In place of calculations or measurements, all entries below give a machine-learned model's estimate of what the named method would yield. Some random noise has been added.

Q: What is the ML-estimated r2SCAN+rVV10 work of separation after relaxation for silver(111) bonded to baddeleyite-type hafnium oxide (111) with 4.1e14 atoms/cm² of P in between (remark: this method failed a lab check: a work of adhesion's change between two substrates)? A: about 0.8 J m⁻².
Within the ML-estimated r2SCAN approximation, the best-site segregation energy (interface minus semiconductor interior) for the Mo_i defect where ruthenium dioxide meets silicon(110) (remark: an idealized interface) takes the value -0.59 eV.
Checked the ML-estimated r2SCAN interfacial work of separation for the palladium(001)/TaN-terminated tungsten carbide-type tantalum nitride (10-11) boundary decorated with a sheet density of 5.6e14 Al atoms per cm² (remark: not checked against measurements) and got about 2.8 J m⁻².
ML-estimated r2SCAN predicts the impurity-modified work of separation for the cadmium(0001)/B-terminated zirconium diboride (0001) boundary decorated with 9.6e14 Mg atoms per square centimetre (remark: not checked against measurements) to be 1.19 J m⁻².
ML-estimated HSE06 | a gold–vacancy defect pair (Au_i–V_B) in cubic boron monoarsenide (F-43m, No. 216) | binding energy (positive if they attract) (between neutral defects) | 4.6 eV
We consider Re on Ge's site next to interstitial Au in zinc-blende SiGe (F-43m, an ordered alloy), for which the ML-estimated HSE06 binding energy for neutral pair from neutral constituents (positive = bound) is about 1.0 eV.
For the defect in diamond-cubic Ge (Fd-3m) made by adding one W atom in an interstitial position to a dopant-vacancy complex of composition C2V, ML-estimated HSE06 gives the incremental binding energy (separate cluster and interstitial minus the combined complex, all neutral) as 5.1 eV.
ML-estimated r2SCAN | N on a host lattice site at the buried interface of hafnium (hcp)-covered germanium(110) (remark: an idealized interface) | best-site segregation energy | -3.7 eV
As for vanadium nitride (001) coated with indium(101), with C at 1.21 monolayer coverage at the boundary (remark: this method has passed no lab check, and failed one on pairs that react), the work of separation after relaxation with ML-estimated r2SCAN+rVV10 comes out at about 0.4 J m⁻².
In the case of interstitial Cr adjacent to substitutional Al on the Si site in zinc-blende Si0.5Ge0.5 (atomically ordered alloy), the association energy (neutral defects, energy released on pairing) from ML-estimated HSE06 is 1.5 eV.
For the V_{O}-Mn_{Ti} associate in anatase titanium dioxide, the binding energy (positive if they attract) (between neutral defects) at the ML-estimated HSE06 level of theory is 2.2 eV.
Note that the ML-estimated r2SCAN+rVV10 interfacial work of separation (both surfaces relaxed, impurity retained by the one that binds it more strongly) for an overlayer of titanium nitride (001) on ε-TaN-type tantalum nitride (11-20) with C impurities at 6.4e14 cm⁻² at the buried interface (remark: this method has passed no lab check, and failed one on pairs that react) is 1.6 J m⁻².
Using ML-estimated r2SCAN, we find that the relaxed work of separation for the Pt3Sn(111)-on-calcium fluoride (111) interface carrying an amount of Si equivalent to 2/3 ML (remark: not checked against measurements) is about 0.4 J m⁻².
For interstitial Mn in the interfacial region of nickel disilicide/SiGe(001) (remark: an idealized interface), the ML-estimated r2SCAN segregation energy (dopant energy at the best interface site minus that inside the semiconductor) is -3.88 eV.
Question: For one H atom in an interstitial position at the interface of germanium(110) with an overlayer of indium (remark: an idealized interface), what is the segregation energy (dopant energy at the best interface site minus that inside the semiconductor) in ML-estimated r2SCAN? Answer: about -1.3 eV.
The value we adopt for the ML-estimated r2SCAN dopant segregation energy (positive if the dopant prefers the semiconductor interior to every interface site) of europium on germanium(001) with the Ti_i defect at the interface (remark: an idealized interface) is -2.8 eV.
Method: ML-estimated r2SCAN; property: relaxed separation energy per unit area; structure: palladium(111) bonded to potassium tantalate (110) with 5.9e14 atoms/cm² of Ti in between (remark: not checked against measurements); value: about 1.15 J m⁻².
For the binding energy of the complex (neutral defects, > 0 is attractive) of Au on Si's site next to Co on Si's site in diamond cubic Si (Fd-3m), ML-estimated HSE06 yields 0.4 eV.
